* Li solute in Al at 600 K: ML-r2SCAN meta-GGA free energy of segregation to grain boundaries -0.21 eV
* Sc solute in Al at 800 K: ML-r2SCAN meta-GGA free energy of segregation to grain boundaries -0.36 eV
* Mn solute in Ti at 650 K: ML-r2SCAN meta-GGA free energy of segregation to grain boundaries -0.17 eV
* Sn in Mo at 700 K: ML-r2SCAN meta-GGA free energy of segregation to grain boundaries -0.91 eV
* Sn solute in Ru at 700 K: ML-r2SCAN meta-GGA free energy of segregation to grain boundaries -0.69 eV
* Os in Ta at 550 K: ML-r2SCAN meta-GGA free energy of segregation to grain boundaries -0.38 eV
* In solute in Ag at 400 K: ML-r2SCAN meta-GGA free energy of segregation to grain boundaries -0.14 eV
* Ni solute in Mo at 750 K: ML-r2SCAN meta-GGA free energy of segregation to grain boundaries -1.20 eV
* Sc solute in Co at 900 K: ML-r2SCAN meta-GGA free energy of segregation to grain boundaries -0.76 eV
* Li impurity in HCP Co at T = 450 K: ML-r2SCAN meta-GGA free energy of segregation to grain boundaries -0.22 eV
* Bi in Ru at 600 K: ML-r2SCAN meta-GGA free energy of segregation to grain boundaries -1.05 eV
* Cd solute in Ir at 400 K: ML-r2SCAN meta-GGA free energy of segregation to grain boundaries -0.85 eV
* F solute in Al at 500 K: ML-r2SCAN meta-GGA free energy of segregation to grain boundaries -0.77 eV
* Se in Ni at 900 K: ML-r2SCAN meta-GGA free energy of segregation to grain boundaries -0.88 eV
* As solute in Cu at 400 K: ML-r2SCAN meta-GGA free energy of segregation to grain boundaries -0.64 eV
* P solute in Cu at 650 K: ML-r2SCAN meta-GGA free energy of segregation to grain boundaries -0.85 eV